These calculated values have been blurred a little, so none is exact

Formula	System	Method	Remark	Result
monoclinic hafnia	Al<sub>Hf</sub>–Si<sub>Hf</sub> complex	approximate hybrid DFT (HSE06)	-	binding energy (positive if they attract) (Al_Hf(0) + Si_Hf(0) → Al_Hf–Si_Hf(0)) 0.93 eV
4H-silicon carbide	V<sub>Si</sub>–V<sub>Si</sub> complex	approximate hybrid DFT (HSE06)	v_Si–v_Si(-1) can rearrange into a lower defect; the host may rearrange around v_Si–v_Si(-1); v_Si can rearrange into a lower defect	binding energy (positive if they attract) (v_Si(-1) + v_Si(0) → v_Si–v_Si(-1)) 0.64 eV